Surrogate-model predictions

Within surrogate r2SCAN+rVV10, Bi₃Se₄(0001) (R3̄m) on a NbN(101̄0) (P6̄m2) substrate is found to have a work of separation per unit area of 0.35 J/m2. Within surrogate r2SCAN+rVV10, Ta(100) (Im3̄m) on a Ho(101̄1) (P6₃/mmc) substrate is found to have a work of separation per unit area of 3.33 J/m2. Fm-3m Cu(110) on Fm-3m LiBr(100) was studied in surrogate r2SCAN+rVV10 (remark: this method failed a lab check: work of separation), where its work of separation per unit area equals 0.51 J/m2. Within surrogate r2SCAN+rVV10, ThTe(110) (Pm3̄m) on a ZnGa₂Se₄(100) (I4̄) substrate (remark: this method failed a lab check: work of separation) is found to have a work of separation per unit area of 1.04 J/m2. Within surrogate r2SCAN+rVV10, W₂C(010) (Pbcn) on a LiRhO₂(0001) (R3̄m) substrate (remark: this method failed a lab check: work of separation) is found to have a work of separation per unit area of 1.62 J/m2. Within surrogate r2SCAN+rVV10, I4/mmm Pa(101) on I4/mcm Zr2Si(211) is found to have a work of separation per unit area of 3.46 J/m2. Within surrogate r2SCAN+rVV10, HoTl(111) (Pm3̄m) on a BeO(0001)A (P6₃mc) substrate (remark: this method failed a lab check: work of separation) is found to have a work of separation per unit area of 2.17 J/m2. Within surrogate r2SCAN+rVV10, NiAl(110) on YF3(111) (β-YF3 structure) (remark: this method failed a lab check: a work of adhesion's change between two substrates) is found to have an interface separation energy of 0.66 J/m2. YGe(010) (Cmcm) on a Cu₃Sn(001) (Pmmn) substrate was studied in surrogate r2SCAN+rVV10, where its work of separation per unit area equals 2.21 J/m2. Within surrogate r2SCAN+rVV10, WN(101̄0) (P6̄m2) on a RuB₂(001) (Pmmn) substrate is found to have a work of separation per unit area of 2.4 J/m2. Fm-3m CeO2(110) on I-42d CuGaS2(110) was studied in surrogate r2SCAN+rVV10, where its work of separation per unit area equals 1.35 J/m2. SrBi₂O₄(100) (C2/m) on a PbS(100) (Fm3̄m) substrate was studied in surrogate r2SCAN+rVV10, where its work of separation per unit area equals 0.33 J/m2.